These notes report only estimates from a machine-learned model of what the named methods would give, not calculations or measurements. Some random noise has been added.

When an overlayer of RuAl(110) on MoC(10-10) (tungsten carbide structure) with B at a coverage of 1/4 ML at the buried interface (remark: this method has passed no lab check, and failed one on pairs that react) is treated with estimated r2SCAN+rVV10, the work of separation (relaxed separated slabs minus the joined interface, per unit area, with the impurity on its preferred side) is 4.1 J/m2.
With estimated r2SCAN, the relaxed work of separation (cost per unit area of detaching the film, with the impurity on the more favourable face) for Cu(111) on Ta-ended tungsten carbide-type TaN(0001) with Cl at a coverage of 1/3 ML where the two meet (remark: not checked against measurements) is 0.09 J/m².
Note on Rh(111) in contact with rock salt-type KBr(001) across an interface containing 5.3e14 atoms/cm² of Mn (remark: not checked against measurements): relaxed work of separation with estimated r2SCAN is 1.0 J/m².
For W(110) deposited over 3.5e14 N atoms per square centimetre on rock salt-type HfC(001) (remark: this method has passed no lab check, and failed one on pairs that react), estimated r2SCAN+rVV10 gives the relaxed work of separation as 3.07 J/m².
Question: For a film of W(110) on C-ended ζ-Fe2N-type W2C(110) with H at an areal density of 3.1 nm^-2 at the interface (remark: this method has passed no lab check, and failed one on pairs that react), what is the relaxed work of adhesion in estimated r2SCAN+rVV10? Answer: 4.04 J/m².
With the estimated r2SCAN+rVV10 functional, the work of separation (relaxed, with the impurity staying on whichever surface gives the lower energy) for Sn(100) on ZrSiO4(101) (zircon structure) with 2.8e14 atoms/cm² of Cr trapped beneath the film (remark: this method failed a lab check: a work of adhesion's change between two substrates) works out to 1.3 J/m².
What does estimated r2SCAN+rVV10 give for the impurity-modified work of separation of In(101) on Al-ended Ta2AlC(0001) (211 MAX structure) with F impurities at 7.2e14 cm⁻² between them (remark: this method has passed no lab check, and failed one on pairs that react)? about 1.37 J/m2.
Question: For the Cd(0001)-on-scheelite-type BaWO4(001) interface carrying 1.3e15 F atoms per square centimetre (remark: this method failed a lab check: a work of adhesion's change between two substrates), what is the relaxed interfacial work of separation in estimated r2SCAN+rVV10? Answer: about 0.7 J/m².
For the work of separation (relaxed, with the impurity staying on whichever surface gives the lower energy) for Nb(110) deposited over 5.9 atoms of O per square nanometre on N-ended Ta2N(-12-11) (ε-Fe2N structure) (remark: not checked against measurements), the estimated r2SCAN value is 2.6 J/m2.
Our estimated r2SCAN+rVV10 estimate of the work of adhesion (energy per area to part the interface into relaxed surfaces, leaving the impurity where the energy is lower) for Ga(010) in contact with BeO(11-20) (wurtzite structure) across an interface containing B at 8.9 atoms per nm² (remark: this method failed a lab check: a work of adhesion's change between two substrates) is 0.4 J/m2.
Note on the Cu(111)/rutile-type SnO2(101) boundary decorated with 8.6e14 atoms/cm² of S (remark: not checked against measurements): film-substrate work of separation (including relaxation, with the impurity remaining on the surface where it is more stable) with estimated r2SCAN is about 0.46 J/m².
The estimated r2SCAN number for the impurity-modified work of separation of Fe(110) on BaO-ended cubic perovskite-type BaTiO3(001) with S at a coverage of 2/3 ML trapped beneath the film (remark: not checked against measurements) is 0.1 J/m².
The estimated r2SCAN+rVV10 number for the relaxed work of separation (cost per unit area of detaching the film, with the impurity on the more favourable face) of the Y(0001)/HfO2(210) (polar orthorhombic hafnia structure) junction incorporating Zr at an areal density of 2.6 nm^-2 (remark: this method failed a lab check: a work of adhesion's change between two substrates) is 2.5 J/m².
System: the Rh(001)/4H-type SiC(10-10) stack with 7.5 atoms of H per square nanometre between the layers (remark: not checked against measurements); functional: estimated r2SCAN; work of separation after relaxation: 1.9 J/m2.
